Estimated by a model fitted to DFT

[estimated r2SCAN+rVV10] Fd-3m Si (111) with a P4_2/mnm RuIn3 (101) overlayer: work of separation = 2.2 J/m^2
[estimated r2SCAN+rVV10] F-43m ZnS (110) with a R-3m GeSb2Te4 (0001) overlayer: work of separation = 0.27 J/m^2